According to ML-r²SCAN, AgDyS2 in #166 has a Θ_D from the first moment of the phonon DOS of 304 K.
At the ML-r2SCAN+rVV10 level, Ga2SiTe in #167 shows a Θ_D from the first moment of the phonon DOS of 355 K.
At the ML-r²SCAN level, LiLaNdSbO6 in #2 shows a Θ_D from the first moment of the phonon DOS of 640 K.
At the ML-r²SCAN level, Gd4Nb3O12 in #88 shows a Θ_D from the first moment of the phonon DOS of 613 K.